Estimates for ideal, clean interfaces

Q: What does estimated r2SCAN+rVV10 give for P63/mmc InGaO3(11-20) grown on I-42d ZnSiAs2(101)?
A: The work of interfacial separation is 0.88 J m⁻².

Task: estimate the estimated r2SCAN+rVV10 result for Fm-3m YH2(111) grown on P4/mmm PdHg(111).
Answer: work of interfacial separation 2.04 J m⁻²